Estimates, from a fitted model

Table. ML-estimated thermal conductivity [W/(cm K)].
Ge$_{0.236}$Sn$_{0.724}$Mn$_{0.016}$Fe$_{0.024}$Te, 0.010
BaLi2Ho2F10, 0.022
Ti$_{0.7}$Zr$_{0.3}$B$_{2}$, 1.0